Values estimated by a neural network for materials that may not exist (not calculations).

We ran ML-r²SCAN+rVV10 on VC(110) covered by Pt₃Sn(111) (remark: this method failed a lab check) and found that its work of separation is 3.6 J/m². We ran ML-r²SCAN+rVV10 on CdF₂(110) covered by Ru(0001) (remark: this method failed a lab check) and found that its work of separation is 1.3 J/m². We ran ML-r²SCAN+rVV10 on SnO₂(101) covered by Au(001) (remark: this method failed a lab check) and found that its work of separation is 1.2 J/m². We ran ML-r²SCAN+rVV10 on MoO₃(100) covered by Be(0001) (remark: this method failed a lab check) and found that its work of separation is 1.7 J/m². We ran ML-r²SCAN+rVV10 on YAlO₃(010) covered by Re(0001) (remark: this method failed a lab check) and found that its work of separation is 2.2 J/m². We ran ML-r²SCAN+rVV10 on MgGa₂O₄(001) covered by Mg(0001) (remark: this method failed a lab check) and found that its work of separation is 0.8 J/m². We ran ML-r²SCAN+rVV10 on V(110) on LiYF4(112) (scheelite structure) (remark: this method failed a lab check) and found that its work of separation is 0.8 J/m². When WC-terminated W₂C(110) covered by Fe(110) is calculated with ML-r²SCAN+rVV10 (remark: this method failed a lab check), the work of separation is 4.5 J/m². When Nb(110) on MgF2(101) (rutile structure) is calculated with ML-r²SCAN+rVV10 (remark: this method failed a lab check), the work of separation is 0.8 J/m². When WSi₂(001) covered by Nb(110) is calculated with ML-r²SCAN+rVV10 (remark: this method failed a lab check), the work of separation is 4.5 J/m². We ran ML-r²SCAN+rVV10 on β-gallia-structured Al₂O₃(100) covered by Li(110) (remark: this method failed a lab check) and found that its work of separation is 0.5 J/m². We ran ML-r²SCAN+rVV10 on NbB(111) covered by Al(001) (remark: this method failed a lab check) and found that its work of separation is 3.3 J/m². When YSi(111) covered by Au(001) is calculated with ML-r²SCAN+rVV10 (remark: this method failed a lab check), the work of separation is 2.6 J/m². We ran ML-r²SCAN+rVV10 on LaScO₃(010) covered by In(101) (remark: this method failed a lab check) and found that its work of separation is 1.2 J/m². We ran ML-r²SCAN+rVV10 on MgTiO₃(0001) covered by CoAl(110) (remark: this method failed a lab check) and found that its work of separation is 0.8 J/m². When Sc₂Si₂O₇(111) covered by Be(0001) is calculated with ML-r²SCAN+rVV10 (remark: this method failed a lab check), the work of separation is 0.8 J/m². When Co(0001) on NbB(111) (CrB structure) is calculated with ML-r²SCAN+rVV10 (remark: this method failed a lab check), the work of separation is 4.5 J/m². We ran ML-r²SCAN+rVV10 on Mo-terminated Mo₂B(001) covered by Co(0001) (remark: this method failed a lab check) and found that its work of separation is 5.0 J/m². When corundum-structured Ga₂O₃(11−20) covered by Ta(110) is calculated with ML-r²SCAN+rVV10 (remark: this method failed a lab check), the work of separation is 3.4 J/m². When Zr-terminated SrZrO₃(010) covered by Tl(0001) is calculated with ML-r²SCAN+rVV10 (remark: this method failed a lab check), the work of separation is 0.6 J/m². When Pt(111) on RhSi(110) (FeSi structure) is calculated with ML-r²SCAN+rVV10 (remark: this method failed a lab check), the work of separation is 3.8 J/m². When Nb₂O₅(100) covered by Zr(0001) is calculated with ML-r²SCAN+rVV10 (remark: this method failed a lab check), the work of separation is 4.2 J/m². When Li(110) on N-ended TaN(11−21) (ε-TaN structure) is calculated with ML-r²SCAN+rVV10 (remark: this method failed a lab check), the work of separation is 2.4 J/m². We ran ML-r²SCAN+rVV10 on Al3Sc(111) on BaO(001) (rock salt structure) (remark: this method failed a lab check) and found that its work of separation is 1.0 J/m².